Compound; Symmetry; Theory; Absorption coefficient at 589 nm from direct transitions [per μm]
Hg₂In₆Sr₃As₆P₂; P1̄, triclinic; ML-r2SCAN+rVV10 shifted to the HSE06 gap; 14.8
Be₄Rb₁₀O₉; P1̄, triclinic; ML-r2SCAN shifted to the HSE06 gap; 0.0
AlAg₂BS₄; I4̄, tetragonal; ML-r2SCAN shifted to the HSE06 gap; 0.0
Ca3In2Cl8; C2/m; ML-r2SCAN+rVV10 shifted to the HSE06 gap; 0.0
SrAs₂O₄; I4₁, tetragonal; ML-r2SCAN shifted to the HSE06 gap; 0.0
C₁₈H₁₆As₆; Fm3̄m, cubic; ML-r2SCAN+rVV10 shifted to the HSE06 gap; 0.0
CrSc₂Cs₃O₆; C2/m, monoclinic; ML-r2SCAN+U shifted to the HSE06 gap; 0.0
SrSbAsO6; P312; ML-r2SCAN+rVV10 shifted to the HSE06 gap; 0.0
BaPb(PO4)2; C2/m; ML-r2SCAN shifted to the HSE06 gap; 0.0
SnZnS₂; Pmc2₁, orthorhombic; ML-r2SCAN+rVV10 shifted to the HSE06 gap; 1.5
Sn₂CuCo₂ZnF₁₂; P1, triclinic; ML-r2SCAN+U shifted to the HSE06 gap; 0.0
GaSr₇RbI₈F₆; C2/c, monoclinic; ML-r2SCAN shifted to the HSE06 gap; 0.0